Predictions of a model fitted to DFT for materials that may not exist (not simulated directly).

| Compound | Symmetry | Case | Theory | Remark | Result |
|---|---|---|---|---|---|
| Al₃Ga/a-ZrO₂ gate stack | - | - | ML-r2SCAN meta-GGA | a learned potential made the glass; this method failed a lab check | effective work function 3.69 eV |
| La₄Y₂GaSi₃ | P31m | - | ML-r2SCAN meta-GGA | - | resistivity at 300 K 188 μΩ cm |
| MgTi4AlIr3C | P1 | (1-11) surface | ML-r2SCAN meta-GGA | - | adsorption energy of O by r2SCAN -2.64 eV |
| MnK₃As₂ | P4/nmm | (0 0 1) surface plane | ML-r2SCAN meta-GGA | - | work function 1.80 eV |
| Ag₂MgSiS₄ | I4̄ | P at the S position (P_S) | ML-DD-RSH-CAM | further charges may be stable | transition level above valence band (0/-1) 1.75 eV |
| LaGaO3/SrZrO3 on K0.5Ag0.5NbO3(001) | - | - | an ML model of a dielectric-dependent hybrid + SOC | this method failed a lab check | hole barrier from the first layer into the second 0.47 eV |
| a-Si–As–Se (34 at.% Si, 37 at.% As and 29 at.% Se) | - | - | ML-r2SCAN meta-GGA | a learned potential made the glass | static dielectric constant 9.5 |
| amorphous Sb61Al4Te14Se21 | - | - | ML-r2SCAN with HSE06's shift | a learned potential made the glass; this method failed a lab check | estimated Tauc gap 0.42 eV |
| NaIn8Si2Hg7Pd2 | I41/amd | - | ML-r2SCAN meta-GGA | - | plasma frequency 3.94 eV |
| film of LaMg(100) on cubic CdSe(110) | - | - | ML-r2SCAN+rVV10 with HSE06 band edges | this method failed a lab check | electron barrier -0.23 eV |
| RaSmCdPSe₂ | Cmcm | - | ML-r2SCAN meta-GGA | - | electron effective mass 0.48 m_e |
| TmCu₂Pb₂ | I4/mmm | Cu interstitial migration, path: the easiest | ML-r2SCAN on a learned potential's paths | - | migration barrier 0.21 eV |
| a-Si-Y-Al-O-N (cation ratio Si:Y:Al = 56:33:11, N/(N+O) = 0.22) | - | - | ML-r2SCAN meta-GGA | a learned potential made the glass | static dielectric constant 10.3 |
| Fe2CoSnC | Cmmm | - | ML-r2SCAN meta-GGA | - | resistivity at 300 K 47 μΩ cm |
| BaLaPt₂ | P4/mmm | - | ML-r2SCAN meta-GGA | - | shear modulus 23.2 GPa |
| As2O5 | P21/m | O migration by the vacancy mechanism, charge: -2, path: the easiest | ML-HSE06 on a learned potential's paths | - | migration barrier 1.09 eV |
| a-Hf-Si-Al-O-N (cation ratio Hf:Si:Al = 50:33:17, N/(N+O) = 0.51) | - | - | ML-r2SCAN with HSE06's shift | a learned potential made the glass; this method failed a lab check | estimated Tauc gap 3.78 eV |
| amorphous Si66Al34 oxynitride with 22% N | - | - | ML-HSE06 hybrid DFT | a learned potential made the glass | estimated gap with tail states 4.81 eV |
| Cu₃Au(111) in contact with quartz-type SiO₂(0001) | - | - | ML-r2SCAN+rVV10 with HSE06 band edges | - | electron barrier 2.74 eV |
| KLuS₂(101̄4)/Cu₂S(101) interface | - | - | ML-r2SCAN+rVV10 with HSE06 band edges | - | valence offset (film less substrate) -0.85 eV |
| AlCd₄GaF₁₄ | P1̄ | - | ML-HSE06 hybrid DFT | - | electronic permittivity 2.30 |
| TbInNi₄Au₃ | P4mm | neutral vacant In site (Va_In), In-rich | ML-r2SCAN meta-GGA | - | formation energy 1.85 eV |
| 4H-SiC channel with an a-Sc₀.₉Y₀.₁O₁.₀₉Ta₀.₂₇ dielectric | - | - | ML-r2SCAN with hybrid band edges | a learned potential made the glass; this method failed a lab check | electron barrier 0.12 eV |
| two-layer Ta₂AgF₁₂ slab | - | - | ML-r2SCAN+rVV10 | this method failed a lab check | work of separation 0.259 J/m² |
| Ru₃B | Pbam | (0 1 0) surface plane | ML-r2SCAN meta-GGA | - | surface energy 2.77 J/m2 |
| Zr₅NbIr₄ | P4/mmm | - | ML-r2SCAN meta-GGA | - | bulk modulus 181 GPa |
| iron(III) selenate | R3̄ | - | ML-r2SCAN+U and HSE06 | - | static dielectric constant 9.2 |
| SrKCuGeS4 | I-4 | - | ML-HSE06 hybrid DFT | - | estimated band gap 2.78 eV |
| Al₉Zn₆Ga₆Rh₄ | P3̄m1 | - | ML-r2SCAN meta-GGA | - | shear modulus 40.7 GPa |
| NaInS₂(101̄4)/La₄O₄Se₃(110) | - | - | ML-r2SCAN+rVV10 | this method failed a lab check | work of separation 0.75 J/m² |
| CoGa₃(001)/SrBi₂O₄(100) | - | - | ML-r2SCAN+rVV10 | this method failed a lab check | work of separation 0.81 J/m² |
| CaMg₂Bi₂(101̄1)/CuAlTe₂(001) interface | - | - | ML-r2SCAN+rVV10 with HSE06 band edges | - | valence offset (film less substrate) 1.40 eV |